Machine-learning estimates, not calculations

compound, space group, case, functional, remark, result
ceria (CeO2), Fm-3m, first-neighbour pair formed by one Ge atom in place of a host Ce atom and substitutional P on the O site, ML-HSE06, -, pair binding energy (Ge_Ce(-2) + P_O(-1) → Ge_Ce–P_O(-3)) 0.74 eV
zinc-blende GaP, F-43m, Cl substituting for P as a nearest neighbour of a single Cl atom replacing P, ML-predicted HSE06, shallow levels aren't counted, ε(+4/+2) above the valence band maximum 0.53 eV
rock-salt MgO, -, first-neighbour pair formed by one F atom in an interstitial position and Fe on the Mg sublattice, ML-HSE06, shallow levels aren't counted, transition level above valence band (-1/-2) 6.44 eV
rutile TiO2, -, Ni interstitial with charge +3, estimated r2SCAN, -, activation energy for migration 0.78 eV
bixbyite In2O3, Ia-3, Cu_In-V_In pair, surrogate HSE06, shallow levels aren't counted, -1/-2 thermodynamic level (from VBM) 2.16 eV
θ-Al2O3, -, C_O-V_Al complex, surrogate HSE06, shallow levels aren't counted, position of the +5/+4 level above the VBM 0.51 eV
diamond cubic Si, Fd-3m, "Pt atom occupying a Si site paired with an extra, interstitial Ni atom", surrogate HSE06, -, binding energy (Fermi level at the conduction band's bottom) 0.55 eV
diamond-cubic Ge, Fd-3m, complex of P substituting for Ge and a K interstitial, estimated HSE06, -, charge-neutral pair binding energy 0.13 eV
wurtzite GaN, -, Y occupying one Ga site with substitutional Ca on the Ga site as its nearest neighbour, surrogate HSE06, shallow levels aren't counted, transition level for 0/-1 relative to the VBM 0.55 eV
wurtzite AlN, -, C at an interstitial site next to Si occupying one Al site, ML-estimated HSE06, -, binding energy of the complex formed via Si_Al(+1) + C_i(-2) → Si_Al–C_i(-1) 1.85 eV
zinc-blende GaAs, F-43m, single Si atom replacing Ga as a nearest neighbour of the Nb_Ga substitutional defect, ML-HSE06, shallow levels aren't counted, transition level below conduction band (+3/+2) 1.24 eV
rhombohedral LaAlO3, R-3c, Ag_La-Mg_Al pair, estimated HSE06, shallow levels aren't counted, thermodynamic 0/-1 level above the valence band 0.58 eV
zinc-blende ZnSe, -, complex of one Na atom in an interstitial position and an empty Se lattice site at nearest-neighbour separation, ML-estimated HSE06, shallow levels aren't counted, charge transition level (+3/+1) below the conduction band minimum 1.57 eV
bixbyite Sc2O3, -, Li on Sc's site next to a vacancy of O, surrogate HSE06, -, binding energy for all-neutral constituents 7.22 eV
CdTe, F-43m, "migration of interstitial platinum, zinc-blende, charge +1", ML-estimated HSE06, -, migration barrier 0.49 eV
α-quartz GeO2, P3121, P replacing a Ge atom beside Cl substituting for O, ML-estimated HSE06, shallow levels aren't counted, +1/0 ionization level above the VBM 3.92 eV
bulk hexagonal BN, -, Ca occupying one B site in the first coordination shell of the C-on-N substitution, ML-estimated HSE06, -, association energy for C_N(0) + Ca_B(0) → C_N–Ca_B(0) 1.41 eV
WC-type TaN, -, Lu_Ta-V_Ta pair, ML-predicted r2SCAN, -, migration enthalpy 4.16 eV
SiC, P63mc, "Cr on Si moving with a neighbouring V_Si [+1], 4H", ML-estimated r2SCAN, -, long-range migration barrier 5.36 eV
α-quartz SiO2, -, first-neighbour pair formed by the V_Si defect and the Na_i defect, surrogate HSE06, shallow levels aren't counted, E(0/-1) − E_VBM 2.73 eV
monoclinic ZrO2, -, substitutional As on the O site immediately neighbouring the Al_Zr substitutional defect, ML-HSE06, shallow levels aren't counted, position of the 0/-2 level above the VBM 2.93 eV
zinc-blende AlAs, F-43m, first-neighbour pair formed by Ga at a site normally held by Al and a vacant Al site, surrogate HSE06, shallow levels aren't counted, thermodynamic charge transition level (-2/-3) from the valence band 1.43 eV
2H-MoS2, P63/mmc, single Ta atom replacing Mo paired with a single Cu atom replacing Mo at nearest-neighbour distance, surrogate HSE06, -, neutral binding energy 0.34 eV
hexagonal La2O3, P-3m1, one Ti atom in place of a host La atom as a nearest neighbour of a single O vacancy, ML-estimated HSE06, shallow levels aren't counted, E(+2/+1) − E_VBM 3.88 eV
HfSiO4, I41/amd, one Sn atom in place of a host Hf atom immediately neighbouring Y on the Hf sublattice, surrogate HSE06, -, charge-conserving binding energy for Sn_Hf(+1) + Y_Hf(0) → Sn_Hf–Y_Hf(+1) 0.04 eV
monoclinic HfO2, P21/c, complex of W on the Hf site and W in place of one Hf atom, ML-HSE06, -, complex binding energy for total charge +3 -0.14 eV
zinc-blende ZnS, -, "Pt in interstitial configuration, q = 0", ML-predicted HSE06, -, diffusion barrier 0.88 eV
beta-gallium oxide, -, Mo substituting for Ga adjacent to vanadium in an interstitial position, ML-estimated HSE06, shallow levels aren't counted, (3+/4+) thermodynamic transition level below the conduction band edge 2.6 eV
C, Fd-3m, interstitial C next to interstitial Fe, ML-HSE06, shallow levels aren't counted, +2/+1 charge-state transition energy above the VBM 0.21 eV
β-Si3N4, -, hafnium replacing a silicon atom next to a carbon atom at an interstitial site, ML-predicted HSE06, -, defect-pair binding energy for Hf_Si(0) + C_i(-2) → Hf_Si–C_i(-2) 1.45 eV
"Hf0.5Zr0.5O2 in hafnia's polar orthorhombic form, with Hf and Zr in alternate (001) planes", -, La on Zr's site next to interstitial N, ML-predicted HSE06, -, defect-pair binding energy for La_Zr(-1) + N_i(-1) → La_Zr–N_i(-2) 0.18 eV
InGaZnO4, P2/m, "silicon substituting for gallium next to the zinc vacancy, an ordered alloy", estimated HSE06, shallow levels aren't counted, ε(+2/-1) − E_V 0.89 eV